A fitted model's guesses (not first-principles results).

| Crystal | Space group | Case | Theory | Result |
|---|---|---|---|---|
| tetragonal Al4SnSb2Te | I-42m, tetragonal | - | ML-r2SCAN+rVV10 | isotropic average of the lattice thermal conductivity tensor at 300 K without isotopic disorder (phonon Boltzmann equation, r2SCAN meta-GGA) 29.5 W/m·K |
| orthorhombic CaSbO2Cl | Cmcm, orthorhombic | at 300 kelvin | ML-DFT (r2SCAN) | isotopically pure lattice thermal conductivity 4.2 W/m·K |
| ZnInGa3As4S | Cm | temperature: 300 | ML-DFT (r2SCAN) | isotropic average of the lattice thermal conductivity tensor at 300 K without isotopic disorder (phonon Boltzmann equation, r2SCAN meta-GGA) 14.2 W/m·K |
| triclinic Cu3As2O8 | P-1, triclinic | at 300 kelvin | ML-DFT (r2SCAN) | isotopically pure lattice thermal conductivity 6.2 W/m·K |
| AgMg5O6 | C2/m | - | ML-DFT (r2SCAN) | isotropic average of the lattice thermal conductivity tensor at 300 K without isotopic disorder (phonon Boltzmann equation, r2SCAN meta-GGA) 11.0 W/m·K |
| triclinic HgPSeS2 | P-1, triclinic | at 300 kelvin | ML-r2SCAN+rVV10 | isotopically pure lattice thermal conductivity 0.66 W/m·K |
| monoclinic Mg3TlIn3Te2Se6 | C2, monoclinic | temperature: 300 | ML-DFT (r2SCAN) | isotropic average of the lattice thermal conductivity tensor at 300 K without isotopic disorder (phonon Boltzmann equation, r2SCAN meta-GGA) 0.61 W/m·K |
| orthorhombic K2Po3 | Pnma, orthorhombic | - | ML-r2SCAN+rVV10 | isotropic average of the lattice thermal conductivity tensor at 300 K without isotopic disorder (phonon Boltzmann equation, r2SCAN meta-GGA) 0.44 W/m·K |